Estimated by a model fitted to DFT

Al on Zn's site next to C on Zn's site in wurtzite ZnO in P63mc was studied in ML-estimated HSE06 hybrid DFT, where its association energy for neutral pair from neutral constituents (energy cost of separating the pair) equals 0.27 eV.
Within ML-estimated HSE06 hybrid DFT, W_Hf-S_O in HfO2 in Pca21, no. 29 is found to have an association energy for S_O^{••} + W_Hf^{••} → (S_O–W_Hf)^{••••} (energy cost of separating the pair) of -0.12 eV.
Within ML-estimated HSE06 hybrid DFT, V_N-N_O in sinoite (N2OSi2) is found to have an association energy for N_O^{•} + V_N^{•} → (N_O–V_N)^{••} (energy cost of separating the pair) of 1.11 eV.
Hf_Ga-Ge_Ga in zinc blende AsGa in F-43m, no. 216 was studied in estimated HSE06 hybrid DFT, where its association energy for EF at midgap (energy cost of separating the pair) equals -0.27 eV.
Within ML-HSE06 hybrid DFT, Re_C-Be_C in cubic diamond (C) is found to have an association energy for EF at midgap (energy cost of separating the pair) of 4.48 eV.
Sr_B-Si_B in h-BN in P63/mmc, no. 194 was studied in ML-HSE06 hybrid DFT, where its association energy for Si_B^{•} + Sr_B^{×} → (Si_B–Sr_B)^{•} (energy cost of separating the pair) equals 0.96 eV.
H_i-Ta_Si in β-N4Si3 in P63/m, no. 176 was studied in estimated HSE06 hybrid DFT, where its association energy for neutral pair from neutral constituents (energy cost of separating the pair) equals 3.05 eV.
Within ML-estimated HSE06 hybrid DFT, Ti_Ga-Mo_Ga in wurtzite GaN in P63mc, no. 186 is found to have an association energy for EF at midgap (energy cost of separating the pair) of -0.29 eV.
Y_Ga-Cl_O in beta-Ga2O3 in C2/m, no. 12 was studied in surrogate HSE06 hybrid DFT, where its association energy for Fermi level at the host's own trapped hole's level (energy cost of separating the pair) equals -0.15 eV.
Within surrogate HSE06 hybrid DFT, Sr_In-Cl_P in zinc blende InP in F-43m, no. 216 is found to have an association energy for EF at the VBM (energy cost of separating the pair) of 1.05 eV.
Within ML-estimated HSE06 hybrid DFT, Pd on Ge's site next to interstitial H in diamond-cubic Ge in Fd-3m is found to have an association energy for Pd_Ge^{×} + H_i′ → (Pd_Ge–H_i)′ (energy cost of separating the pair) of 1.44 eV.
Cr_i-Zn_Ge in rutile GeO2 in P42/mnm, no. 136 was studied in estimated HSE06 hybrid DFT, where its association energy for Zn_Ge′′ + Cr_i^{••} → (Zn_Ge–Cr_i)^{×} (energy cost of separating the pair) equals 2.49 eV.
Within ML-predicted HSE06 hybrid DFT, Be on Si's site next to C on O's site in α-quartz SiO2 in P3221 is found to have an association energy for Be_Si^{×} + C_O^{••} → (Be_Si–C_O)^{••} (energy cost of separating the pair) of 7.44 eV.
Within estimated HSE06 hybrid DFT, Mn on Al's site next to interstitial N in wurtzite AlN in P63mc is found to have an association energy for EF at midgap (energy cost of separating the pair) of 1.14 eV.
Si_i-Pd_Si in Si-I was studied in surrogate HSE06 hybrid DFT, where its association energy for Pd_Si^{×} + Si_i^{×} → (Pd_Si–Si_i)^{×} (energy cost of separating the pair) equals 2.47 eV.
Sc_Mg-S_O in periclase (MgO) was studied in ML-estimated HSE06 hybrid DFT, where its association energy for S_O^{×} + Sc_Mg^{×} → (S_O–Sc_Mg)^{×} (energy cost of separating the pair) equals 0.2 eV.
Within ML-HSE06 hybrid DFT, O_i-N_Si in β-CSi is found to have an association energy for neutral pair from neutral constituents (energy cost of separating the pair) of 1.21 eV.
C on O's site next to a vacancy of In in bixbyite In2O3 in Ia-3 was studied in surrogate HSE06 hybrid DFT, where its association energy for C_O^{••••} + V_In′ → (C_O–V_In)^{•••} (energy cost of separating the pair) equals 6.34 eV.
Ge on Al's site next to Sn on Al's site in α-Al2O3 in R-3c was studied in ML-predicted HSE06 hybrid DFT, where its association energy for neutral pair from neutral constituents (energy cost of separating the pair) equals 1.45 eV.
Within surrogate HSE06 hybrid DFT, Cr_i-Y_Ga in cubic GaSb is found to have an association energy for Y_Ga^{×} + Cr_i^{••} → (Y_Ga–Cr_i)^{••} (energy cost of separating the pair) of 0.2 eV.
Within estimated HSE06 hybrid DFT, Cu on Zr's site next to Mn on Zr's site in monoclinic ZrO2 in P21/c is found to have an association energy for Cu_Zr′′ + Mn_Zr′′ → (Cu_Zr–Mn_Zr)′′′′ (energy cost of separating the pair) of -0.23 eV.
Within ML-HSE06 hybrid DFT, N_O-Ca_Hf in ordered Hf0.5Zr0.5O2 in Pc, no. 7 (ordered alloy phase) is found to have an association energy for Ca_Hf′′ + N_O^{•••} → (Ca_Hf–N_O)^{•} (energy cost of separating the pair) of 1.57 eV.
Within ML-HSE06 hybrid DFT, F_O-As_Zn in GaInO4Zn in P2/m, no. 10 (ordered alloy phase) is found to have an association energy for As_Zn^{•} + F_O^{•} + 2 e⁻ → (As_Zn–F_O)^{×} (energy cost of separating the pair) of -0.11 eV.
Within ML-predicted HSE06 hybrid DFT, S_i-O_S in 2H-MoS2 is found to have an association energy for EF at midgap (energy cost of separating the pair) of 0.6 eV.